Estimated by a model fitted to DFT

The vacancy-Be pair (VIn–BeIn) in bixbyite indium oxide [Ia3̄, No. 206] was studied in ML-predicted hybrid DFT (HSE06), where its Eb for neutral defects (positive if bound) equals 1.2 eV.
Within ML-predicted hybrid DFT (HSE06), the F-F pair (FSi–FSi) in 4H-silicon carbide is found to have an Eb for Fermi level in the middle of the gap (positive if bound) of 2.05 eV.
Within surrogate DFT (r2SCAN), Laᵢ diffusion in hexagonal boron nitride [P6₃/mmc, No. 194] (charge state +3) is found to have a migration barrier of 0.8 eV.
Within estimated hybrid DFT (HSE06), the Ge-Ag pair (GeZr–AgZr) in monoclinic zirconia (remark: shallow levels aren't counted) is found to have a (+/0) level relative to the valence band maximum of 0.53 eV.
The N-S pair (Nᵢ–S_{O}) in α-quartz silica [P3₂21, No. 154] was studied in ML-hybrid DFT (HSE06), where its Eb for (S_{O}-Nᵢ)⁺ formed from S_{O}⁰ + Nᵢ⁺ (positive if bound) equals 1.45 eV.
The Cl-Be pair (ClSi–BeSi) in diamond cubic silicon was studied in estimated hybrid DFT (HSE06) (remark: shallow levels aren't counted), where its (+/0) level relative to the valence band maximum equals 0.89 eV.
Within ML-estimated hybrid DFT (HSE06), the Zn-F pair (ZnHf–FO) in HZO (HfZrO₄) [Pc, No. 7] (compositionally ordered alloy) (remark: shallow levels aren't counted) is found to have a (+/0) level relative to the valence band maximum of 0.94 eV.
The S-C pair (SN–CN) in beta-silicon nitride was studied in ML-predicted hybrid DFT (HSE06), where its Eb for (C_{N}-S_{N})²⁺ formed from C_{N}⁺ + S_{N}⁺ (positive if bound) equals -0.28 eV.
The O-C pair (OSc–CO) in cubic scandium oxide [Ia3̄, No. 206] was studied in ML-hybrid DFT (HSE06) (remark: shallow levels aren't counted), where its (3-/5-) level relative to the valence band maximum equals 4.97 eV.
Caᵢ diffusion in zinc blende aluminum arsenide [F4̄3m, No. 216] (charge state +2) was studied in surrogate DFT (r2SCAN), where its migration barrier equals 1.52 eV.
Within ML-estimated hybrid DFT (HSE06), the Cr-Mg pair (Crᵢ–Mg_{C}) in carbon (C) [Fd3̄m, No. 227] (remark: shallow levels aren't counted) is found to have a (0/-) level relative to the valence band maximum of 4.08 eV.
Within ML-predicted hybrid DFT (HSE06), the H-P pair (Hᵢ–P_{O}) in hexagonal lanthanum oxide [P3̄m1, No. 164] is found to have an Eb for neutral defects (positive if bound) of 3.45 eV.
The Si-Fe pair (SiZn–FeGa) in IGZO (InGaZnO₄) [P2/m, No. 10] (compositionally ordered alloy) was studied in ML-predicted hybrid DFT (HSE06), where its Eb for (Fe_{Ga}-Si_{Zn})⁺ formed from Fe_{Ga}⁻ + Si_{Zn}²⁺ (positive if bound) equals 0.86 eV.
Niᵢ diffusion in tetragonal strontium titanate [I4/mcm, No. 140] (charge state 0) was studied in ML-predicted DFT (r2SCAN), where its migration barrier equals 1.28 eV.
Within estimated hybrid DFT (HSE06), O on Ge's site next to interstitial Li in diamond-cubic Ge [Fd-3m] is found to have an Eb for neutral defects (positive if bound) of 1.18 eV.
Within surrogate hybrid DFT (HSE06), the Mo-Ga pair (MoSn–GaSn) in rutile tin dioxide is found to have an Eb for (Ga_{Sn}-Mo_{Sn})⁺ formed from Ga_{Sn}⁻ + Mo_{Sn}²⁺ (positive if bound) of 1.07 eV.